Machine-learning estimates, not calculations

Crystal, System, Method, Remark, E(-2/-3) − E_VBM [eV]
monoclinic HfO2, one Sr atom in place of a host Hf atom immediately neighbouring the Ag-on-Hf substitution, surrogate HSE06, shallow levels aren't counted, 1.69